compound, space group, case, functional, remark, result
Ba5Ti2O9, P321, "nitrogen atom occupying an oxygen lattice site (N_O), growth conditions giving the lowest defect formation energy", ML-r2SCAN with HSE06 band edges, further charges may be stable, "E_f(q = +2, E_F = E_VBM) -1.37 eV"
Ag2Au3O3, I-4m2, -, ML-r2SCAN, -, "ħω_p,min 1.26 eV"
Gd3O4Cl, P4/mmm, 300 K, ML-r2SCAN, -, coherence contribution to lattice thermal conductivity in percent 6.9
K3Sr2NpO6, C2/m, -, ML-r2SCAN+rVV10 shifted to the HSE06 gap, -, optical absorption edge at 10 μm⁻¹ (direct transitions only) 5.50 eV